{"compound": "Hf2N2O", "space_group": "Immm", "system": "at 300 K", "method": "ML-DFT-r2SCAN", "upper cut-off frequency enclosing 50% of the integrated spectral thermal conductivity κ(ω) [cm⁻¹]": 67.4}
{"compound": "Sc2SnS5", "space_group": "Pbam", "system": "at 300 K", "method": "ML-DFT-r2SCAN", "lattice thermal conductivity of a polycrystal with 100 nm grains [W/(m K)]": 2.90}
{"compound": "Ga1 I5 In2 O1", "space_group": "P-1", "method": "ML-DFT-HSE06", "predicted lowest direct bandgap [eV]": 2.36}
{"compound": "Ag1 Al4 In1 Pd4 Pt1", "space_group": "Immm", "method": "ML-DFT-r2SCAN", "DOS at E_F [per eV per atom]": 0.289}